# Values estimated by a neural network for known or invented materials (not simulated directly)

A (101) slab of As₃O (P4₂/mnm) was studied in ML-DFT (r2SCAN), where its WF equals 4.77 eV.
Within ML-r2SCAN with hybrid band edges, Al₀.₆Sc₀.₄O₁.₅/4H-SiC (remark: a learned potential made the glass; this method failed a lab check) is found to have a conduction band offset (CBO, barrier for electrons) of 1.08 eV.
Within ML-r2SCAN+rVV10 with HSE06 band edges, interstitial Hf in HfCdP₂ (P3m1) (optimal growth conditions for forming the defect) (remark: further charges may be stable) is found to have an energy of defect formation with the Fermi level at the gap centre of 2.55 eV.
the SiO₂–CaIn interface was studied in ML-DFT (r2SCAN) (remark: a learned potential made the glass; this method failed a lab check), where its EWF equals 3.07 eV.
S on Zn's site in HgZnS2 (Pna21) was studied in ML-r2SCAN with HSE06 band edges (remark: further charges may be stable), where its (+1/0) CTL above the VBM equals 0.74 eV.
Within ML-hybrid DFT (HSE06), interstitial H in CaSe (Fm-3m) (remark: further charges may be stable) is found to have a (+1/0) CTL above the VBM of 1.67 eV.
Within ML-r2SCAN+U, HfV₂O₆ (Cm) (remark: without LO-TO splitting) is found to have a highest optical phonon frequency at Γ of 853 cm-1.
Ba₂Cu₂AlF₁₂ (P-1) (evaluated at temperature T = 300 K) was studied in ML-DFT (r2SCAN), where its kL (no isotope scattering) equals 1.84 W/m-K.
Cs₂NaAl₃F₁₂ (R-3m) was studied in ML-DFT (r2SCAN), where its B0 equals 50.5 GPa.
tetragonal MnPd (101)/orthorhombic Zr₃N₄ (100) was studied in ML-r2SCAN+rVV10 with HSE06 band edges (remark: this method failed a lab check), where its Schottky barrier Φn equals 0.25 eV.
Within ML-r2SCAN+rVV10, NH₄H₂AsSe₂ (Cmme) is found to have a mh of 0.73 mₑ.
Within ML-DFT (r2SCAN), a (100) slab of BiSbO₂S (P2₁/c) is found to have an E_surf of 0.21 J m-2.
SeO3 (C2/m) was studied in ML-r2SCAN+rVV10, where its mh equals 5.6 mₑ.
Within ML-HSE06+SOC, Cd0.1875Mg0.8125S/In0.25Al0.6875Ga0.0625P on MgS(001) (remark: this method failed a lab check) is found to have a conduction band discontinuity ΔEc (positive if higher in the second layer) of -0.13 eV.
Within ML-r2SCAN+rVV10 with HSE06 band edges, cubic LuMg (100)/tetragonal CaHI (001) (remark: this method failed a lab check) is found to have a Schottky barrier Φn of 0.28 eV.
monolayer WSSe (S side down) in contact with ZrSiS was studied in ML-r2SCAN+rVV10, where its energy per unit area to separate the interface into unrelaxed slabs equals 0.30 J m-2.
Within ML-r2SCAN+rVV10, Cd₅Te₄S (I4/mmm) is found to have a B0 of 56 GPa.
Within ML-r2SCAN+rVV10, a (110) slab of C₁₂H₁₂N₂O₄ (Cc) is found to have an E_surf of 0.17 J m-2.
A substitutional F impurity at the O site in C₂₀H₂₂O₄ (C2) was studied in ML-hybrid DFT (HSE06) (remark: further charges may be stable), where its (0/-1) CTL above the VBM equals 4.23 eV.
a Si/Si heterostructure, coherently strained to (001)-oriented In₀.₁₂₅Ga₀.₈₇₅As was studied in ML-HSE06+SOC (remark: this method failed a lab check), where its valence band discontinuity ΔEv (positive if higher in the first layer) equals 0.00 eV.
AlP/In0.0625Ga0.9375P0.75Sb0.25 on AlP(001) was studied in ML-HSE06+SOC (remark: this method failed a lab check), where its conduction band discontinuity ΔEc (positive if higher in the second layer) equals 0.42 eV.
Mg₂MoO₄ (Pbca) was studied in ML-r2SCAN+U, where its electron band mass equals 6.9 mₑ.
Within ML-r2SCAN+rVV10, tetragonal ZrO₂ (001) grown on cubic InP (110) (remark: this method failed a lab check) is found to have a separation work of 0.64 J m-2.
Within ML-hybrid DFT (HSE06), AgLaSnO₄ (P2₁/c) is found to have a predicted Eg of 2.68 eV.